Surrogate-model predictions

surrogate r2SCAN+rVV10 predicts that an I-42d CuInSe2(110)/P63/mmc InSe(0001) stack has a work of separation W_sep of 0.18 J m-2. surrogate r2SCAN+rVV10 predicts that a P-6m2 WN(10-12)/Fd-3m MgAl2O4(100) stack (remark: this method failed a lab check: work of separation) has a work of separation W_sep of 2.62 J m-2. surrogate r2SCAN+rVV10 gives a P21/c MoO2(100)/P6/mmm YbSi2(10-11) stack a work of separation W_sep of 1.51 J m-2. surrogate r2SCAN+rVV10 predicts that Pm-3m LaSn3(100) on R-3m NaYS2(0001) (remark: this method failed a lab check: work of separation) has a work of separation W_sep of 0.45 J m-2. surrogate r2SCAN+rVV10 predicts that Cc Cu2GeSe3(010) on I-42d AgInTe2(001) has a work of separation W_sep of 0.55 J m-2. surrogate r2SCAN+rVV10 predicts that a Fm-3m Cu(110)/P6/mmm NbAu2(10-10) stack has a work of separation W_sep of 3.81 J m-2. surrogate r2SCAN+rVV10 predicts that a Fm-3m Rh(111)/I4/mmm VNi3(001) stack has a work of separation W_sep of 5.71 J m-2. surrogate r2SCAN+rVV10 predicts that a Pm-3m YPt3(111)/P-62m TaN(10-10) stack has a work of separation W_sep of 4.74 J m-2.